A fitted model's guesses for known or invented materials (not calculations).

According to ML-r2SCAN with HSE06 band edges, a WB2 contact to InGaAs2(001) (remark: this method failed a lab check) has an Ec − EF at the interface of -0.15 eV.
According to ML-r2SCAN, the Y2NF3(110) surface (space group I-42d, no. 122) (from the bulk band edges) has an IP of 4.31 eV.
At the ML-HSE06 + SOC level, the InxGa1−xAs (x = 0.25)/GaAs1−xSbx (x = 0.1875) heterojunction grown on GaAs(110) (remark: this method failed a lab check) shows a barrier height for holes going from In0.25Ga0.75As to GaAs0.8125Sb0.1875 of -0.18 eV.
At the ML-r2SCAN level, La2CuAg2 intermetallic (space group Amm2, no. 38) shows a Drude plasma energy ħΩ_p of 3.46 eV.